Machine-learning estimates, not calculations

Formula	Space group	System	Functional	Result
HfO2	Pca21	F on O's site next to Sn on Hf's site	surrogate HSE06	binding energy (positive if they attract) (between neutral defects) 1.17 eV
zincblende cadmium(II) telluride	F-43m	Sn_Cd-Sn_Cd	ML-predicted HSE06	binding energy (positive if they attract) (between neutral defects) 0.27 eV
zincblende SiGe	F-43m	S_Ge-Al_Si, an ordered alloy	estimated HSE06	binding energy (positive if they attract) (Al_Si(-1) + S_Ge(+1) → Al_Si–S_Ge(0)) 0.96 eV
sapphire (aluminum(III) oxide)	-	Cu_i-Cl_O	ML-estimated HSE06	binding energy (positive if they attract) (Cl_O(+1) + Cu_i(-1) → Cl_O–Cu_i(0)) 1.28 eV
A-type lanthanum sesquioxide	-	O_i-Zn_La	ML-HSE06	binding energy (positive if they attract) (Zn_La(-1) + O_i(-2) → Zn_La–O_i(-3)) 0.31 eV
germanium-I	-	La_Ge-As_Ge	ML-predicted HSE06	binding energy (positive if they attract) (between neutral defects) 1.45 eV
2H-MoS2	P63/mmc	As on S's site next to La on Mo's site	ML-estimated HSE06	binding energy (positive if they attract) (As_S(0) + La_Mo(-1) → As_S–La_Mo(-1)) 0.12 eV
cubic diamond (carbon)	-	Cu_i-Bi_C	ML-estimated HSE06	binding energy (positive if they attract) (Bi_C(-1) + Cu_i(0) → Bi_C–Cu_i(-1)) 1.33 eV
4H-carborundum	-	S_C-Mg_Si	surrogate HSE06	binding energy (positive if they attract) (Mg_Si(-2) + S_C(+2) → Mg_Si–S_C(0)) 2.67 eV
hafnium zirconate (HfZrO4)	Pc	N_O-Ca_Zr, an ordered alloy	ML-HSE06	binding energy (positive if they attract) (Fermi level at mid-gap) -0.63 eV
monoclinic zirconium(IV) oxide	-	N_O-Ga_O	ML-predicted HSE06	binding energy (positive if they attract) (Ga_O(+5) + N_O(-1) → Ga_O–N_O(+4)) 2.36 eV
α-beryllium monoxide	-	Ta_Be-Li_Be	estimated HSE06	binding energy (positive if they attract) (between neutral defects) 7.28 eV
h-BN	P63/mmc	C on B's site next to Ti on B's site	surrogate HSE06	binding energy (positive if they attract) (C_B(+1) + Ti_B(+1) → C_B–Ti_B(+2)) -0.61 eV
wurtzite zinc monoxide	-	Cu_i-C_O	surrogate HSE06	binding energy (positive if they attract) (C_O(0) + Cu_i(+1) → C_O–Cu_i(+1)) 0.8 eV
β-gallium sesquioxide	C2/m	N_i-B_Ga	estimated HSE06	binding energy (positive if they attract) (B_Ga(0) + N_i(-1) → B_Ga–N_i(-1)) 0.78 eV
alpha-quartz silicon(IV) oxide	-	H_i-Na_Si	surrogate HSE06	binding energy (positive if they attract) (Na_Si(-3) + H_i(+1) → Na_Si–H_i(-2)) 4.21 eV